Estimated by a model fitted to DFT

P-3m1 PtSe2(0001) on R-3 NaBiO3(0001) by ML-r²SCAN+rVV10 (remark: this method failed a lab check: work of separation) => ideal work of separation 0.26 J m⁻²
P213 PtAl (111) with an Im-3m Nb (110) overlayer by ML-r²SCAN+rVV10 => ideal work of separation 4.26 J m⁻²
R-3m Sr2NI(10-14) on P63/mmc CaIn2P2(10-12) by ML-r²SCAN+rVV10 => ideal work of separation 1.21 J m⁻²
Cmcm Sr3Sn2O7 (100) with a Fdd2 Y3Ge5 (001) overlayer by ML-r²SCAN+rVV10 (remark: this method failed a lab check: work of separation) => ideal work of separation 0.63 J m⁻²
R-3m PdCoO2(01-12) on P21/m TaSe3(001) by ML-r²SCAN+rVV10 => ideal work of separation 0.63 J m⁻²
Pnma BeAl2O4 (010) with a P212121 GeF2 (011) overlayer by ML-r²SCAN+rVV10 => ideal work of separation 1.31 J m⁻²
Fd-3m LaRu2(110) on P-31m BaSb2O6(10-11) by ML-r²SCAN+rVV10 (remark: this method failed a lab check: work of separation) => ideal work of separation 2.48 J m⁻²
P63/mmc C (0001) with a P63/mmc La (0001) overlayer by ML-r²SCAN+rVV10 => ideal work of separation 0.91 J m⁻²
I4/mmm TaNi2 (001) with a Fm-3m Pt (111) overlayer by ML-r²SCAN+rVV10 => ideal work of separation 4.62 J m⁻²
P4mm PbTiO3 (210) with a P-3m1 TiTe2 (0001) overlayer by ML-r²SCAN+rVV10 (remark: this method failed a lab check: work of separation) => ideal work of separation 0.33 J m⁻²
Pm-3m PaIr3(111) on Fd-3m Si(111) by ML-r²SCAN+rVV10 (remark: this method failed a lab check: work of separation) => ideal work of separation 3.63 J m⁻²
Pm-3m SrHg (110) with a P63mc MoN (11-20) overlayer by ML-r²SCAN+rVV10 => ideal work of separation 2.04 J m⁻²